Machine-learning estimates, not calculations

ML-estimated HSE06 predicts that the S-vacancy pair (S(Ge)–Vac(Ge)) in zinc blende Si0.5Ge0.5 (ordered alloy phase) (remark: shallow levels aren't counted) has a (+1/0) charge transition level below the CBM of 0.94 eV.
ML-predicted HSE06 gives the Ag-N pair (Ag(Ga)–N(i)) in gallium nitride (remark: shallow levels aren't counted) a (+1/0) charge transition level below the CBM of 2.02 eV.
ML-predicted HSE06 predicts that the Lu-vacancy pair (Lu(Hf)–Vac(Si)) in hafnium silicate in I4_1/amd, No. 141 (remark: shallow levels aren't counted) has a (-1/-2) charge transition level below the CBM of 4.69 eV.
estimated HSE06 gives the S-Al pair (S(O)–Al(i)) in theta-aluminum oxide in C2/m, No. 12 (remark: shallow levels aren't counted) a (+5/+3) charge transition level below the CBM of 6.55 eV.
surrogate HSE06 predicts that the Sr-Zr pair (Sr(Al)–Zr(La)) in rhombohedral LAO in R-3c, No. 167 (remark: shallow levels aren't counted) has a (+1/0) charge transition level below the CBM of 4.59 eV.
ML-HSE06 gives the P-Ti pair (P(Se)–Ti(W)) in 2H-tungsten diselenide (remark: shallow levels aren't counted) a (-2/-3) charge transition level below the CBM of 0.12 eV.
ML-HSE06 gives the Cl-W pair (Cl(N)–W(B)) in h-boron nitride in P6_3/mmc, No. 194 (remark: shallow levels aren't counted) a (0/-1) charge transition level below the CBM of 0.77 eV.
ML-predicted HSE06 predicts that the B-Be pair (B(C)–Be(Si)) in 3C-silicon carbide (remark: shallow levels aren't counted) has a (0/-1) charge transition level below the CBM of 1.67 eV.